compound  space group  theory  Im ε_inter at ħω = 0.75 eV
CoGa₂Ge  P6₃/mmc, #194  ML-r2SCAN  22.7
Ni₁₇Cu₂Nb₃Ti₁₂Ge₁₅  Amm2, #38  ML-r2SCAN  32.5
Ga₁₀Os₃In₂  P4/mbm, #127  ML-r2SCAN  18.5
Ca3Ir4Ga4  I-43m  ML-r2SCAN  55
Ba₄SbAs₂  I-42d, #122  ML-r²SCAN+rVV10  8.0
Sn₆Pd₆Sr  Immm, #71  ML-r2SCAN  45.7
V₅Nb₅Mg₂Sb₄  P2₁, #4  ML-r2SCAN  45.4
BaAs₃  C2/m, #12  ML-r²SCAN+rVV10  1.50
Ga₂AuPd₈  C2/m, #12  ML-r2SCAN  52
Ba₁₆Al₃Ge₄₀Ru₂₁  P-3m1, #164  ML-r2SCAN  23.4
CePb₂K₃Se₆  C2/m, #12  ML-r²SCAN+rVV10  1.74
ScMg2Zn6  P6/mmm  ML-r2SCAN  61
RhZnScLa  F-43m, #216  ML-r2SCAN  45.4
Ti2BeRu  Fm-3m  ML-r2SCAN  44.9
Ir₂HoSi  Cmcm, #63  ML-r2SCAN  34.4
Pd₁₄In₁₄ScMg₅  Immm, #71  ML-r2SCAN  57